stack with a mixed oxide of radium (75%) and aluminum (25%) between amorphous SiO2 and amorphous HfO2 / ML-DFT-r2SCAN (remark: a learned potential made the glass; this method failed a lab check; the HfO2 is largely crystalline) / gate threshold voltage shift: -0.882 V
hexagonal Zr3V2Sc3(0001) slab (space group P6_3/mcm) / ML-DFT-r2SCAN / E_vac − E_F: 3.60 eV
tetragonal Pd2B2Ga7Ge (space group I4mm) / ML-DFT-r2SCAN / bulk modulus B: 102 GPa
tetragonal BiCuCl4(110) slab (space group P4_122) / ML-DFT-r2SCAN / ionization potential (IP): 5.87 eV